Predictions of a model fitted to DFT for real and hypothetical materials (not calculations).

When amorphous Si46Ge22Al19P13 oxide is calculated with ML-r2SCAN with HSE06's shift (remark: a learned potential made the glass; this method failed a lab check), the predicted optical band gap (Tauc) is 5.74 eV.
We ran ML-r2SCAN with HSE06's shift on amorphous Y49Ca45Fe6 oxynitride with 28% N (remark: a learned potential made the glass; this method failed a lab check) and found that its predicted optical band gap (Tauc) is 3.12 eV.
When amorphous Sn68Nb24Ga8 oxide is calculated with ML-r2SCAN with HSE06's shift (remark: a learned potential made the glass; this method failed a lab check), the predicted optical band gap (Tauc) is 3.31 eV.
We ran ML-r2SCAN with HSE06's shift on non-crystalline Si–B–O–N (23.6 at.% Si, 16.4 at.% B, 36.6 at.% O and 23.4 at.% N) (remark: a learned potential made the glass; this method failed a lab check) and found that its predicted optical band gap (Tauc) is 5.27 eV.
When amorphous Si13Se47Te28S12 is calculated with ML-r2SCAN with HSE06's shift (remark: a learned potential made the glass; this method failed a lab check), the predicted optical band gap (Tauc) is 1.01 eV.
When amorphous Hf82Se14Al4 oxide is calculated with ML-r2SCAN with HSE06's shift (remark: a learned potential made the glass; this method failed a lab check), the predicted optical band gap (Tauc) is 4.82 eV.
When amorphous As60S40 is calculated with ML-r2SCAN with HSE06's shift (remark: a learned potential made the glass; this method failed a lab check), the predicted optical band gap (Tauc) is 1.53 eV.
When non-crystalline Hf–Al–Sc–O–N (24.2 at.% Hf, 10.3 at.% Al, 6.6 at.% Sc, 29.5 at.% O and 29.5 at.% N) is calculated with ML-r2SCAN with HSE06's shift (remark: a learned potential made the glass; this method failed a lab check), the predicted optical band gap (Tauc) is 3.43 eV.
We ran ML-r2SCAN with HSE06's shift on non-crystalline Si–Y–Ca–O (27.2 at.% Si, 5.9 at.% Y, 1.7 at.% Ca and 65.1 at.% O) (remark: a learned potential made the glass; this method failed a lab check) and found that its predicted optical band gap (Tauc) is 6.68 eV.
When non-crystalline GaTeSe (atomic ratio Ga:Te:Se = 22:54:24) is calculated with ML-r2SCAN with HSE06's shift (remark: a learned potential made the glass; this method failed a lab check), the predicted optical band gap (Tauc) is 0.74 eV.
When non-crystalline BaSbS (atomic ratio Ba:Sb:S = 30:14:56) is calculated with ML-r2SCAN with HSE06's shift (remark: a learned potential made the glass; this method failed a lab check), the predicted optical band gap (Tauc) is 2.48 eV.
We ran ML-r2SCAN with HSE06's shift on non-crystalline Si–Li–P–O (15.6 at.% Si, 11.2 at.% Li, 10.4 at.% P and 62.8 at.% O) (remark: a learned potential made the glass; this method failed a lab check) and found that its predicted optical band gap (Tauc) is 7.35 eV.
When non-crystalline Hf–W–La–O (17.53 at.% Hf, 11.29 at.% W, 0.89 at.% La and 70.28 at.% O) is calculated with ML-r2SCAN with HSE06's shift (remark: a learned potential made the glass; this method failed a lab check), the predicted optical band gap (Tauc) is 4.18 eV.
We ran ML-r2SCAN with HSE06's shift on non-crystalline GeSbPTe (atomic ratio Ge:Sb:P:Te = 11:31:22:36) (remark: a learned potential made the glass; this method failed a lab check) and found that its predicted optical band gap (Tauc) is 0.43 eV.
When non-crystalline Sn–Ge–Ga–O (22 at.% Sn, 6.2 at.% Ge, 6.2 at.% Ga and 65.6 at.% O) is calculated with ML-r2SCAN with HSE06's shift (remark: a learned potential made the glass; this method failed a lab check), the predicted optical band gap (Tauc) is 2.49 eV.
We ran ML-r2SCAN with HSE06's shift on non-crystalline GeTeSe (atomic ratio Ge:Te:Se = 21:40:39) (remark: a learned potential made the glass; this method failed a lab check) and found that its predicted optical band gap (Tauc) is 0.99 eV.
When non-crystalline TaSeS (atomic ratio Ta:Se:S = 58:18:24) is calculated with ML-r2SCAN with HSE06's shift (remark: a learned potential made the glass; this method failed a lab check), the predicted optical band gap (Tauc) is 2.61 eV.
We ran ML-r2SCAN with HSE06's shift on amorphous Bi33La32W22Te13 oxide (remark: a learned potential made the glass; this method failed a lab check) and found that its predicted optical band gap (Tauc) is 3.71 eV.
When amorphous Zr46Si9P28Se17 is calculated with ML-r2SCAN with HSE06's shift (remark: a learned potential made the glass; this method failed a lab check), the predicted optical band gap (Tauc) is 2.55 eV.
We ran ML-r2SCAN with HSE06's shift on amorphous Si79Al13Y8 oxynitride with 32% N (remark: a learned potential made the glass; this method failed a lab check) and found that its predicted optical band gap (Tauc) is 5.22 eV.
We ran ML-r2SCAN with HSE06's shift on amorphous Si42Al23Co18Zn17 oxide (remark: a learned potential made the glass; this method failed a lab check) and found that its predicted optical band gap (Tauc) is 4.63 eV.
When non-crystalline Si–Nb–B–O–N (28.5 at.% Si, 3.8 at.% Nb, 2.4 at.% B, 55.5 at.% O and 9.8 at.% N) is calculated with ML-r2SCAN with HSE06's shift (remark: a learned potential made the glass; this method failed a lab check), the predicted optical band gap (Tauc) is 4.18 eV.
We ran ML-r2SCAN with HSE06's shift on amorphous Si6S94 (remark: a learned potential made the glass; this method failed a lab check) and found that its predicted optical band gap (Tauc) is 2.55 eV.
We ran ML-r2SCAN with HSE06's shift on non-crystalline Ta–B–Ga–O (25.1 at.% Ta, 2.4 at.% B, 2.4 at.% Ga and 70.1 at.% O) (remark: a learned potential made the glass; this method failed a lab check) and found that its predicted optical band gap (Tauc) is 4.72 eV.
When non-crystalline GeTeS (atomic ratio Ge:Te:S = 29:14:57) is calculated with ML-r2SCAN with HSE06's shift (remark: a learned potential made the glass; this method failed a lab check), the predicted optical band gap (Tauc) is 1.64 eV.
When non-crystalline Te–Ge–O (29 at.% Te, 4.3 at.% Ge and 66.7 at.% O) is calculated with ML-r2SCAN with HSE06's shift (remark: a learned potential made the glass; this method failed a lab check), the predicted optical band gap (Tauc) is 3.63 eV.
We ran ML-r2SCAN with HSE06's shift on non-crystalline SbS (atomic ratio Sb:S = 42:58) (remark: a learned potential made the glass; this method failed a lab check) and found that its predicted optical band gap (Tauc) is 1.69 eV.
When non-crystalline Nb–Zr–Ta–Bi–O (20.9 at.% Nb, 5.4 at.% Zr, 1.8 at.% Ta, 1.8 at.% Bi and 70.1 at.% O) is calculated with ML-r2SCAN with HSE06's shift (remark: a learned potential made the glass; this method failed a lab check), the predicted optical band gap (Tauc) is 4.16 eV.
We ran ML-r2SCAN with HSE06's shift on non-crystalline GeAsSe (atomic ratio Ge:As:Se = 19:62:19) (remark: a learned potential made the glass; this method failed a lab check) and found that its predicted optical band gap (Tauc) is 0.91 eV.
We ran ML-r2SCAN with HSE06's shift on amorphous Sb54P46 (remark: a learned potential made the glass; this method failed a lab check) and found that its predicted optical band gap (Tauc) is 0.33 eV.
When non-crystalline Ti–Al–Ta–O (21.9 at.% Ti, 8.9 at.% Al, 3.4 at.% Ta and 65.8 at.% O) is calculated with ML-r2SCAN with HSE06's shift (remark: a learned potential made the glass; this method failed a lab check), the predicted optical band gap (Tauc) is 4.13 eV.
We ran ML-r2SCAN with HSE06's shift on amorphous Ge34Sb45Zn21 (remark: a learned potential made the glass; this method failed a lab check) and found that its predicted optical band gap (Tauc) is 0.34 eV.